| Crystal | Functional | Interface energy [J/m²] |
|---|---|---|
| YPt2 deposited on SiGe(110) | ML-DFT-r2SCAN | 0.12 |
| YPt2 deposited on In2AsP(110) | ML-DFT-r2SCAN | 0.29 |
| Ti3Cu4 on AlGaN2(000-1) | ML-DFT-r2SCAN | -0.40 |
| Ti5Ge3 on Ga2AsSb(001) | ML-DFT-r2SCAN | 0.53 |